Estimates, from a fitted model

For each compound: ML-estimated Young's modulus [GPa]; ML-estimated rigidity modulus [gigapascals]
Sr3NiC2N4 = 72 28
Y2TiO5 (Pnma) = 186 70
HfPd2 = 132 47
Hf4TaCN4 = 418 170
Zr6AlSiC4 = 280 120
Sr(HO)2 = 48.4 20
C2Cr3Sc = 236 90
ScInAsP = 71 27
Ta0.06V0.94C = 458 200
Nb0.83Re0.17C = 469 200
Nb3Zr7N3C7 (Fm-3m) = 439 180
Ca3FeAs3 = 77 31
NiCl1.5Br0.5 = 33.5 13
Ga3.3Ge0.7N0.95 (I4/mcm) = 118 47
Rh0.36Ta0.43V0.21B0.8P0.2 = 369 140
Ta4NiO3 = 271 100
GaH9WC3S5 = 19.1 7.6
Ti4SmC4Pd = 232 90
Na4BeP2 = 33.2 13
Ti2Zr2.7Hf0.3 = 90 33
V0.52Fe0.48 = 191 78
La3Ce = 36.1 14
CsNi5 = 100 37
B0.0594N0.9306Y (Fm-3m) = 287 120